Estimated by a model fitted to DFT

Task: estimate the ML-estimated r2SCAN result for vacancy-mediated F_C (V_C partner) in charge state +1 in SiC (4H).
Answer: migration barrier 3.83 eV